# Learned estimates of DFT results for possibly hypothetical materials

* amorphous Si77Mg23 oxide: ML-r2SCAN (remark: a learned potential made the glass) zero-frequency dielectric constant 5.0
* melt-quenched amorphous GeSbTeSe (atomic ratio Ge:Sb:Te:Se = 40:17:33:10): ML-r2SCAN (remark: a learned potential made the glass) zero-frequency dielectric constant 33
* amorphous Si42Co27K21Al10 oxide: ML-r2SCAN (remark: a learned potential made the glass) zero-frequency dielectric constant 6.5
* melt-quenched amorphous Si–Al–O–N (30.5 at.% Si, 11.3 at.% Al, 18.6 at.% O and 39.6 at.% N): ML-r2SCAN (remark: a learned potential made the glass) zero-frequency dielectric constant 8
* amorphous Ge9Se51Te40: ML-r2SCAN (remark: a learned potential made the glass) zero-frequency dielectric constant 19
* melt-quenched amorphous AsSbSe (atomic ratio As:Sb:Se = 22:60:18): ML-r2SCAN (remark: a learned potential made the glass) zero-frequency dielectric constant 39
* melt-quenched amorphous BC:H (38 at.% B, 56 at.% C and 6 at.% H, 2.537 g/cc): ML-r2SCAN (remark: a learned potential made the glass) zero-frequency dielectric constant 14
* melt-quenched amorphous TaGeSbSe (atomic ratio Ta:Ge:Sb:Se = 13:6:47:34): ML-r2SCAN (remark: a learned potential made the glass) zero-frequency dielectric constant 30
* melt-quenched amorphous SiCO (atomic ratio Si:C:O = 73:20:7, 2.239 g/cc): ML-r2SCAN (remark: a learned potential made the glass) zero-frequency dielectric constant 15
* melt-quenched amorphous Bi₂₁.₄Ge₁₂.₉Si₂.₆O₆₃.₁: ML-r2SCAN (remark: a learned potential made the glass) zero-frequency dielectric constant 18
* amorphous Si68As32 oxide: ML-r2SCAN (remark: a learned potential made the glass) zero-frequency dielectric constant 4.6
* melt-quenched amorphous Zn₂₇.₁Ga₁₀.₂W₅.₁O₅₇.₆: ML-r2SCAN (remark: a learned potential made the glass) zero-frequency dielectric constant 13
* melt-quenched amorphous InSiS (atomic ratio In:Si:S = 16:50:34): ML-r2SCAN (remark: a learned potential made the glass) zero-frequency dielectric constant 15
* melt-quenched amorphous Nb₁₉Al₉.₂Hf₃.₅O₆₈.₃: ML-r2SCAN (remark: a learned potential made the glass) zero-frequency dielectric constant 17
* melt-quenched amorphous Zn–La–O–N (34.6 at.% Zn, 15.5 at.% La, 33.9 at.% O and 16 at.% N): ML-r2SCAN (remark: a learned potential made the glass) zero-frequency dielectric constant 19
* melt-quenched amorphous La₂₄.₇Si₁₂.₇O₆₂.₅: ML-r2SCAN (remark: a learned potential made the glass) zero-frequency dielectric constant 18
* melt-quenched amorphous Hf₁₄.₃B₁₃.₉Si₇.₅O₆₄.₃: ML-r2SCAN (remark: a learned potential made the glass) zero-frequency dielectric constant 9
* melt-quenched amorphous InSe (atomic ratio In:Se = 24:76): ML-r2SCAN (remark: a learned potential made the glass) zero-frequency dielectric constant 16
* melt-quenched amorphous HfSeS (atomic ratio Hf:Se:S = 18:77:5): ML-r2SCAN (remark: a learned potential made the glass) zero-frequency dielectric constant 13
* melt-quenched amorphous Zr₂₁.₆Si₉.₅Y₂.₇O₆₆.₂: ML-r2SCAN (remark: a learned potential made the glass) zero-frequency dielectric constant 16
* melt-quenched amorphous Hf–Al–Zr–O–N (35.8 at.% Hf, 5.1 at.% Al, 1.3 at.% Zr, 10.4 at.% O and 47.5 at.% N): ML-r2SCAN (remark: a learned potential made the glass) zero-frequency dielectric constant 25
* melt-quenched amorphous Hf₂₁Zr₉.₈Al₃O₆₆.₂: ML-r2SCAN (remark: a learned potential made the glass) zero-frequency dielectric constant 20
* amorphous Ge25Ta13Se36S26: ML-r2SCAN (remark: a learned potential made the glass) zero-frequency dielectric constant 11
* melt-quenched amorphous Zr₂₇.₃Ta₅.₂O₆₇.₅: ML-r2SCAN (remark: a learned potential made the glass) zero-frequency dielectric constant 24